Approximate values from a learned model for known or invented materials (not simulated directly):

We ran ML-r2SCAN+rVV10 on P-3m1 La2O2S(0001) on Pnma SrZrO3(010) (remark: this method failed a lab check) and found that its work of separation is 1.67 J/m².

When Fm-3m Pt(100) on P63/mmc Tm(10-10), fit 4 is calculated with ML-r2SCAN+rVV10 (remark: this method failed a lab check), the work of separation is 5.77 J/m².

When P4/mmm K2PdCl4(001) on P63/mmc MoSe2(0001), fit 2 is calculated with ML-r2SCAN+rVV10 (remark: this method failed a lab check), the work of separation is 0.17 J/m².

We ran ML-r2SCAN+rVV10 on P-6m2 GaSe(0001) on Fm-3m PbSe(100) (remark: this method failed a lab check) and found that its work of separation is 0.30 J/m².